Machine-learning estimates, not calculations

ML-estimated r2SCAN predicts that interstitial Mg in charge state 0 in Al2O3 (θ-phase) has a migration barrier of 0.77 eV.